{"formula": "K2PO3F (dipotassium monofluorophosphate)", "sg": "C2/c", "case": "V_F", "xc": "ML-r2SCAN with HSE06 band edges", "remark": "further charges may be stable", "(+/0) charge transition level below the CBM [eV]": 2.75}